Task: estimate the ML-r2SCAN result for YSc₃Cu₄Pd₃Au₆ [P2₁/m].
Answer: lowest plasmon excitation energy 11.0 eV

Q: What does ML-r2SCAN give for MnAl₂FeNi₂Pt₂ [C2]?
A: The lowest plasmon excitation energy is 17.9 eV.

Q: What does ML-r2SCAN give for Zr2Ni3Zn [R-3m]?
A: The lowest plasmon excitation energy is 15.4 eV.

Q: What does ML-r2SCAN give for MgFe₆F₆ [Immm]?
A: The lowest plasmon excitation energy is 3.7 eV.

Task: estimate the ML-r2SCAN result for Ca₃Au₂ [P4/mbm].
Answer: lowest plasmon excitation energy 6.7 eV

Q: What does ML-r2SCAN+rVV10 give for Nb4AsTe3 [P4/mmm]?
A: The lowest plasmon excitation energy is 19.7 eV.

Task: estimate the ML-r2SCAN result for BaRu₂F₂B [P4/mmm].
Answer: lowest plasmon excitation energy 7.3 eV

Task: estimate the ML-r2SCAN result for LaSrCuIn [F4̄3m].
Answer: lowest plasmon excitation energy 10.6 eV